Estimates, from a fitted model

# ML-estimated ε_0; ML-estimated elastic modulus [GPa]; ML-estimated band-gap energy [eV]; ML-estimated thermal conductivity [W/(cm K)]
Ni2GdSbO6, 12.9 200 2.92 0.0445
Cu0.47Co2.53O4, 11.9 170 0.97 0.076
Ni3SeO6, 8.8 170 3.02 0.057
K3SeIBr6, 7.6 15 2.02 0.00450
melilite-type Ba2FeGe2O7, 9.5 80 2.88 0.0203
Ba2CaSi2O7, 10.6 110 6.56 0.0178
BaGeSnO5, 12.2 120 3.98 0.0280
Ba1.9Zn0.1LaSbO6, 20.6 140 4.25 0.0191